Learned estimates of DFT results for known or invented materials (not first-principles results):

Q: What does ML-r2SCAN give for KAlGe2Mo2WO13 in P2_1, no. 4?
A: The hole mass is 7.2 m_e.

Q: What does ML-r2SCAN give for Ti5Nb5V2Mo12 in R-3m?
A: The plasma frequency is 5.55 eV.

Task: estimate the ML-HSE06 result for Al replacing Si (Al_Si) in BeCu2SiSe4 in I-42m, no. 121 (remark: further charges may be stable).
Answer: transition level above valence band (0/-1) 0.07 eV

Q: What does ML-RPBE give for a (100)-oriented surface of Ir5MnCo2B2 in P4/mbm, no. 127?
A: The adsorption energy of O by RPBE is -0.13 eV.